Estimates, from a fitted model

ML-estimated static dielectric constant:
La4Ga2Mo2O15 | 18.1
O4Rh0.8Sn0.2Sr2 | 15.4
Ca4Mg6SiGe4 | 23.8
Zn0.82Cd0.18O | 8.8
Cd3Se2F2 | 13.8
trigonal S0.75O0.25 (P3_121) | 5.4
Ta0.97As0.03O2 | 26.0
KLu2S2F3 | 10.9